# Values estimated by a neural network (not simulated directly)

ML-r²SCAN+rVV10 run on C10H12ZnO8 (space group C2/c) finished: C66 = 9.6 GPa